Estimates, from a fitted model

Bi2MnBaO6 has a room-temperature ML-estimated optical dielectric constant of 5.4.